Estimates for ideal, clean interfaces

| formula | functional | remark | work of separation [J m-2] |
|---|---|---|---|
| HoRh(110) on top of Rh2S3(001) | ML-predicted r²SCAN+rVV10 | this method failed a lab check: work of separation | 2.99 |
| Y2BiO2(001) on top of WB(001) | ML-predicted r²SCAN+rVV10 | - | 2.81 |
| IrO2(100) on top of Cu2SiSe3(010) | ML-predicted r²SCAN+rVV10 | this method failed a lab check: work of separation | 1.71 |
| Im-3m Mo(110) on P-62m Pd2Si(10-10) | ML-predicted r²SCAN+rVV10 | - | 4.23 |
| Na3AgO2(110) on top of SrF2(110) | ML-predicted r²SCAN+rVV10 | - | 1.01 |
| Nb4O5(100) on top of FeNi(101) | ML-predicted r²SCAN+rVV10 | - | 3.2 |
| Sc2Se3(001) on top of GaSb(110) | ML-predicted r²SCAN+rVV10 | - | 0.35 |
| MoSe2(0001) on top of Bi2O2Se(101) | ML-predicted r²SCAN+rVV10 | - | 0.36 |
| BaSnO3(110) on top of CaHI(001) | ML-predicted r²SCAN+rVV10 | - | 0.32 |
| NbGe2(10-10) on top of ScF3(110) | ML-predicted r²SCAN+rVV10 | this method failed a lab check: work of separation | 0.9 |
| MoP(10-11) on top of SiO2(101) [P41212] | ML-predicted r²SCAN+rVV10 | this method failed a lab check: work of separation | 2.39 |
| Ti(0001) on top of TiAl3(101) | ML-predicted r²SCAN+rVV10 | - | 4 |
| Fm-3m TbAs(100) on I-42m Cu2CdSnTe4(001) | ML-predicted r²SCAN+rVV10 | this method failed a lab check: work of separation | 0.67 |
| Pmmn Cu3Ge(001) on P-3m1 HfTe2(0001) | ML-predicted r²SCAN+rVV10 | - | 0.76 |
| P63mc ZnO(0001)B on P-3m1 ZrSe2(0001) | ML-predicted r²SCAN+rVV10 | - | 0.59 |
| F-43m YNiBi(110) on Pa-3 ZnSe2(110) | ML-predicted r²SCAN+rVV10 | - | 2.22 |